Rough figures, taken from calculations and perturbed at random.

If approximate r2SCAN with HSE06 band edges is used for Mo5Si3 on Si(111), with segregated Ge (remark: this method failed its lab check), the resulting hole barrier is about 1.2 eV.
Property: segregation energy (from the interior of Si0.5Ge0.5); system: Bi in place of Ge or Si at the interface of Si0.5Ge0.5 on Ge(001) (0.78×10¹⁴ per cm²) (remark: the alloy is an ordered stand-in); approximate r2SCAN value: about 0.04 eV.
Approximate r2SCAN (Ansatz, on VASP's structure) segregation energy from the bulk for B for Si in plane 3 (site 1, with 1 Ge and 3 Si as neighbours) at a contact of amorphous Ti0.50(Si,Ge)0.50 on Si0.5Ge0.5, sample 13: about -0.36 eV.
Method: approximate r2SCAN; property: migration barrier (in all three dimensions); structure: Na_i diffusion in CdTe (cadmium telluride) (+1 charge state); value: about 0.35 eV.
In the case of β-(AlxGa1−x)2O3 (x = 0.25)/β-(AlxGa1−x)2O3 (x = 0.375) grown on β-Al0.5Ga1.5O3(001), the electron barrier from the first layer into the second from approximate dielectric-dependent hybrid with spin–orbit coupling is about 0.32 eV.
Approximate HSE06 puts the transition level below conduction band (0/-1) for As on Si's site next to a vacancy of O in alpha-quartz SiO2 (P3221) at about 2.4 eV.
Turning to Se migration by the vacancy mechanism in GaAs (F-43m, zinc-blende, on As's site, paired with a vacancy of As, charge +2) (remark: The guest and the vacancy have formal charges of one sign, so they may repel, and be kept together only by the definition), the approximate HSE06 migration barrier (in all three dimensions) amounts to about 2.27 eV.
Approximate r2SCAN puts the segregation energy (from the interior of Ge) for Pb_Ge or Pb_Si at the Si0.5Ge0.5/Ge(001) heterointerface (0.78×10¹⁴ per cm²) (remark: the alloy is an ordered stand-in) at 0.10 eV.
With exchange and correlation described by approximate r2SCAN, the conduction band offset (In0.25Ga0.75As less GaAs) for the interface of In0.25Ga0.75As grown on (001) GaAs is about -0.19 eV.
The approximate HSE06 value of the binding energy (positive if they attract) (between neutral defects) for the lutetium-magnesium pair (Lu_Hf–Mg_Hf) in baddeleyite-type hafnium oxide (remark: the host may rearrange around Lu_Hf–Mg_Hf(0)) is 0.70 eV.
For the indium-zirconium pair (In_Hf–Zr_Hf) in monoclinic hafnium oxide, the approximate HSE06 binding energy (positive if they attract) (between neutral defects) is about 0.5 eV.
According to approximate r2SCAN, the segregation energy (from the interior of In0.5Ga0.5P) for H_i at the In0.5Ga0.5P/GaAs(001) heterointerface (1.56×10¹⁴ per cm²) equals about 0.02 eV.
Result for model 2 of the Σ5(310) boundary in copper doped with carbon at interstitial position 2, approximate r2SCAN (Ansatz, on a learned potential's structure, grain ang: 14, mesh ang: 32, relaxed ang: 10) level, segregation energy per defect: about -0.20 eV.
